# Output of a DFT surrogate for real and hypothetical materials (not first-principles results)

ML-r2SCAN meta-GGA gives Cu3ZnTe4 (P3m1) a predicted band gap of 0.00 eV.

an ML model of a dielectric-dependent hybrid with spin–orbit coupling predicts that β-Al0.25In0.5Ga1.25O3/β-Al1.5In0.5O3 on β-Ga2O3(001) (remark: this method failed a lab check) has a valence-band edge of β-Al0.25In0.5Ga1.25O3 above that of β-Al1.5In0.5O3 of 0.46 eV.

ML-r²SCAN+rVV10 gives CaMgGeO4 (Pnma) a me* of 0.43 m0.

ML-r2SCAN meta-GGA predicts that a (01-11)-oriented surface of AlTaN (P3m1) has a surface energy of 1.34 J m-2.

ML-r²SCAN+rVV10 gives Ba2US6 (P42/nmc) a bulk modulus B0 of 49.5 GPa.

ML-r²SCAN+U+rVV10 gives NaMgCl3 (R-3) a formation energy per atom of -2.14 eV atom⁻¹.

ML-r²SCAN+rVV10 with HSE06 band edges gives CoAl(100) [Pm-3m] on a GeO2(101) [P42/mnm] substrate, fit 3 (remark: this method failed a lab check) an n-type SBH of 0.51 eV.

ML-r²SCAN+rVV10 with HSE06 band edges predicts that the BaF2(111) [Fm-3m]/BaAgSb(0001) [P63/mmc] interface has a valence-band edge of BaF2 above that of BaAgSb of -7.24 eV.

ML-HSE06 with spin–orbit coupling predicts that the junction between GaSb and Hg0.4375Zn0.25Mg0.3125Se grown on InP(001) (remark: this method failed a lab check) has a conduction-band edge of Hg0.4375Zn0.25Mg0.3125Se above that of GaSb of -0.90 eV.

ML-r2SCAN meta-GGA gives a (10-14)-oriented surface of KScO2 (R-3m) an ionization potential of 4.04 eV.

ML-r²SCAN+rVV10 gives glassy Ge37As26Se37 (remark: a learned potential made the glass) a density ρ of 4.74 g/cm3.

ML-r²SCAN+rVV10 gives a (101)-oriented surface of CsInPo2 (I4/mcm) (from the bulk band edges) an ionization potential of 4.61 eV.

ML-DD-RSH-CAM gives interstitial Cu in In7AlAs8 (F-43m) (remark: further charges may be stable) a (+1/0) thermodynamic transition level above the valence band edge of 0.77 eV.

ML-r²SCAN+rVV10 with HSE06 band edges gives the Se(10-10) [P3121]/LiF(100) [Fm-3m] interface a valence-band edge of Se above that of LiF of 4.32 eV.

ML-r²SCAN+rVV10 predicts that ZrSe3(001) [P21/m] on top of Nb3Si2(110) [P4/mbm] (remark: this method failed a lab check) has a W_sep of 2.45 J m-2.

an ML model of a dielectric-dependent hybrid with spin–orbit coupling gives the junction between KTaO3 and SrHfO3 grown on SrSn0.75Ti0.25O3(001) (remark: this method failed a lab check) a valence-band edge of KTaO3 above that of SrHfO3 of 0.29 eV.